Within ML-hybrid DFT (HSE06), the (201) surface plane of AsS2F2 (P-1, no. 2) (from the bulk band edges) is found to have a valence band maximum below the vacuum level of 7.0 eV.
The (111) surface plane of Sr2GaNbO6 (C2/m, no. 12) (from the bulk band edges) was studied in ML-hybrid DFT (HSE06), where its valence band maximum below the vacuum level equals 7.1 eV.
The (100) surface plane of GeSiS3 (P21/c, no. 14) (from the bulk band edges) was studied in ML-r2SCAN+rVV10, where its valence band maximum below the vacuum level equals 6.0 eV.
The (201) surface plane of Na2Si3O7 (P-421m, no. 113) (from the bulk band edges) was studied in ML-hybrid DFT (HSE06), where its valence band maximum below the vacuum level equals 7.8 eV.
The (010) surface plane of Sr3WO6 (P21/c, no. 14) (from the bulk band edges) was studied in ML-hybrid DFT (HSE06), where its valence band maximum below the vacuum level equals 6.8 eV.
Within ML-hybrid DFT (HSE06), the (001) surface plane of CaLa2Al2O7 (I4/mmm, no. 139) (from the bulk band edges) is found to have a valence band maximum below the vacuum level of 5.1 eV.
Within ML-hybrid DFT (HSE06), the (112) surface plane of KScTe2 (P-4c2, no. 116) (from the bulk band edges) is found to have a valence band maximum below the vacuum level of 4.8 eV.
Within ML-hybrid DFT (HSE06), the (001) surface plane of Sr3ScP3 (P21/c, no. 14) (from the bulk band edges) is found to have a valence band maximum below the vacuum level of 3.5 eV.
Within ML-hybrid DFT (HSE06), the (001) surface plane of Ba8Sc3FeBr4O12 (P-1, no. 2) (from the bulk band edges) is found to have a valence band maximum below the vacuum level of 5.1 eV.
The (11-21) surface plane of K3Ta3O6(BO3)2 (P-62m, no. 189) (from the bulk band edges) was studied in ML-DFT (r2SCAN), where its valence band maximum below the vacuum level equals 6.7 eV.
The (120) surface of Y5Nb2O12 (P-1) (from the bulk band edges) was studied in ML-DFT (r2SCAN), where its valence band maximum below the vacuum level equals 3.6 eV.
The (001) surface plane of Mg3V2O8 (C2/c, no. 15) (from the bulk band edges) was studied in ML-DFT (r2SCAN), where its valence band maximum below the vacuum level equals 7.7 eV.
Within ML-DFT (r2SCAN), the (110) surface plane of MgZnS2 (Pmc21, no. 26) (from the bulk band edges) is found to have a valence band maximum below the vacuum level of 6.6 eV.
Within ML-DFT (r2SCAN), the (110) surface plane of Sn2GeS3 (Pmn21, no. 31) (from the bulk band edges) is found to have a valence band maximum below the vacuum level of 4.8 eV.
The (10-12) surface of La2O2Te (P63/mmc) (from the bulk band edges) was studied in ML-DFT (r2SCAN), where its valence band maximum below the vacuum level equals 3.7 eV.
The (10-14) surface plane of SrLaMgAsO6 (R3, no. 146) (from the bulk band edges) was studied in ML-DFT (r2SCAN), where its valence band maximum below the vacuum level equals 6.7 eV.
Within ML-hybrid DFT (HSE06), the (10-11) surface plane of KLaMn(CN)6 (P-31c, no. 163) (from the bulk band edges) is found to have a valence band maximum below the vacuum level of 6.1 eV.
Within ML-hybrid DFT (HSE06), the (01-1) surface of C18H26MgN8O10S2 (P-1) (from the bulk band edges) is found to have a valence band maximum below the vacuum level of 6.4 eV.
Within ML-DFT (r2SCAN), the (130) surface of AlSi29C29N (Cm) (from the bulk band edges) is found to have a valence band maximum below the vacuum level of 5.8 eV.
The (11-20) surface plane of Y6MoO12 (R-3, no. 148) (from the bulk band edges) was studied in ML-hybrid DFT (HSE06), where its valence band maximum below the vacuum level equals 4.9 eV.
The (201) surface of Rb2Mg2S3 (C2/m) (from the bulk band edges) was studied in ML-hybrid DFT (HSE06), where its valence band maximum below the vacuum level equals 4.4 eV.
Within ML-DFT (r2SCAN), the (100) surface plane of Na2BeSiSe4 (P21/c, no. 14) (from the bulk band edges) is found to have a valence band maximum below the vacuum level of 5.4 eV.
Within ML-r2SCAN+rVV10, the (010) surface plane of BaCaTe2 (Pmmn, no. 59) (from the bulk band edges) is found to have a valence band maximum below the vacuum level of 4.5 eV.
Within ML-DFT (r2SCAN), the (011) surface plane of NaPr2OsO6 (P21/c, no. 14) (from the bulk band edges) (remark: 4f levels left out) is found to have a valence band maximum below the vacuum level of 2.9 eV.
The (3-2-12) surface plane of Sc3In5O12 (R-3, no. 148) (from the bulk band edges) was studied in ML-hybrid DFT (HSE06), where its valence band maximum below the vacuum level equals 7.3 eV.
The (110) surface plane of AgAsF6 (Fm-3m, no. 225) (from the bulk band edges) was studied in ML-DFT (r2SCAN), where its valence band maximum below the vacuum level equals 8.0 eV.
Within ML-r2SCAN+rVV10, the (011) surface plane of KBaNbSe4 (P21/m, no. 11) (from the bulk band edges) is found to have a valence band maximum below the vacuum level of 4.9 eV.
The (001) surface of BaGa2GeTe5 (P21) (from the bulk band edges) was studied in ML-hybrid DFT (HSE06), where its valence band maximum below the vacuum level equals 4.9 eV.
Within ML-r2SCAN+rVV10, the (10-1) surface plane of NH4AsO2 (P21/c, no. 14) (from the bulk band edges) is found to have a valence band maximum below the vacuum level of 5.2 eV.
The (110) surface plane of Bi2O2Te (C2/c, no. 15) (from the bulk band edges) was studied in ML-hybrid DFT (HSE06), where its valence band maximum below the vacuum level equals 4.7 eV.
Within ML-hybrid DFT (HSE06), the (21-30) surface plane of NaBe4SbS7 (P63mc, no. 186) (from the bulk band edges) is found to have a valence band maximum below the vacuum level of 6.7 eV.
The (0001) surface plane of Sr3P2S8 (P-3m1, no. 164) (from the bulk band edges) was studied in ML-hybrid DFT (HSE06), where its valence band maximum below the vacuum level equals 4.9 eV.